Crystal  Space group  Theory  m_pol (holes) [m_e]
BiInSn2Se5  Cmc21  ML-r2SCAN+rVV10 and r2SCAN  0.84
ScTaO4  Pnc2  ML-DFT-r2SCAN  7.6
Zn2SiPo4  I-42m  ML-r2SCAN+rVV10 and r2SCAN  0.294
Nb2H2PtF4  C2/c  ML-DFT-r2SCAN  3.41
K3BiAs6S12  P-3  ML-r2SCAN+rVV10 and r2SCAN  3.02
Tl6TaVS8  P-43m  ML-r2SCAN+rVV10 and r2SCAN  1.42
CaSn3B3AsSe14  P21/m  ML-DFT-r2SCAN  1.31
chromium dinitride  P-6m2  ML-DFT-r2SCAN  0.46
Sc3CuSiSe7  P63  ML-r2SCAN+rVV10 and r2SCAN  1.01
K2As3  Fmmm  ML-r2SCAN+rVV10 and r2SCAN  0.67
Mg6S5  C2/m  ML-r2SCAN+rVV10 and r2SCAN  3.14
MgAl2SiC3  Pmmn  ML-DFT-r2SCAN  1.33
ruthenium tetroxide  C2/c  ML-DFT-r2SCAN  10.3
Y2InSbO7  I213  ML-DFT-r2SCAN  7.4
palladium(II) selenide  P42/mbc  ML-DFT-r2SCAN  1.05
ordered Ba0.75Sr0.25PS4  P4/mbm  ML-r2SCAN+rVV10 and r2SCAN  3.60
ordered CdTe0.5Se0.5  P-4m2  ML-r2SCAN+rVV10 and r2SCAN  0.52
BaLa2CoO5  P4/mbm  ML-DFT-r2SCAN  9.7
Ag2SnSe3  Cmc21  ML-r2SCAN+rVV10 and r2SCAN  0.64
CsGaP2  P-421m  ML-DFT-r2SCAN  1.42
CdGaSbS  R3m  ML-r2SCAN+rVV10 and r2SCAN  0.367
BaIr2Te2S2  Cccm  ML-r2SCAN+rVV10 and r2SCAN  0.69
Ga2InAsTe3  Cm  ML-r2SCAN+rVV10 and r2SCAN  0.45
Sr5P4  Cmce  ML-r2SCAN+rVV10 and r2SCAN  0.92